Neither calculated nor measured, every value below is a machine-learned model's estimate of what the named method would find. Some random noise has been added.

For Fe at an interstitial site at the boundary between Ge(001) and a film of LaGa2 (remark: an idealized interface), we find the ML-predicted r2SCAN dopant segregation energy to be -2.1 eV.
[ML-predicted r2SCAN] The bulk-to-interface transfer energy (dopant energy at the best interface site minus that in the semiconductor) for a single Cu interstitial at the Ge(111) face beneath a layer of Pt3Si (cementite type) (remark: an idealized interface) is about -1.9 eV.
System: substitutional B at the interface that SiGe(001) forms with LaSi2 (ThSi2 type) (remark: an idealized interface); functional: ML-predicted r2SCAN; segregation energy (energy change on moving the dopant from inside the semiconductor to its most stable interface site): about -0.5 eV.
Turning to the F interstitial at the interface of Si(111) with an overlayer of TiGe2 (remark: an idealized interface), the ML-predicted r2SCAN bulk-to-interface transfer energy (dopant energy at the best interface site minus that in the semiconductor) amounts to -1.42 eV.
Within the ML-predicted r2SCAN approximation, the segregation energy per dopant atom for substitutional Ga sitting between the Ni2Ge film and the Ge(001) surface (remark: an idealized interface) takes the value -0.45 eV.
With the ML-predicted r2SCAN functional, the interface segregation energy for ZrSi2 (C49) on Ge(001) with a substitutional B atom at the interface (remark: an idealized interface) works out to -0.4 eV.
If you need the segregation energy per atom (most stable interface position minus a position inside the semiconductor) for a single Ga atom replacing Si at the buried interface of V2C-covered Si(001) (remark: an idealized interface), ML-predicted r2SCAN gives -1.19 eV.
Entry for one Sn atom in place of a host Ge atom at an interface site in the Pd/Ge(001) stack (remark: an idealized interface): ML-predicted r2SCAN bulk-to-interface segregation energy = -0.9 eV.
ML-predicted r2SCAN puts the solute segregation energy (energy with the dopant at its preferred interface site less that with it in the semiconductor) for substitutional Ga sitting between the Nb3Ga2 film and the Si(110) surface (remark: an idealized interface) at -0.6 eV.
For the bulk-to-interface transfer energy (dopant energy at the best interface site minus that in the semiconductor) of interstitial O at the Si(110) face beneath a layer of Ni2Ga3 (remark: an idealized interface), ML-predicted r2SCAN yields -0.50 eV.
In ML-predicted r2SCAN, the interfacial dopant segregation energy associated with a single N atom replacing Si where RhGa meets Si(001) (remark: an idealized interface) is -3.2 eV.
For reference, the ML-predicted r2SCAN interfacial segregation energy (energy at the preferred interface site, taking the semiconductor interior as zero) for B substituting for Si at the interface of SiGe(001) with an overlayer of AuGa (remark: an idealized interface) is -0.3 eV.
